Surrogate-model predictions for real and hypothetical materials (not calculations)

orthorhombic Au1 Cr1 Mo1 N1 (Cmcm)
functional: ML-DFT-r2SCAN
density of states at the Fermi level: 0.418 per eV per atom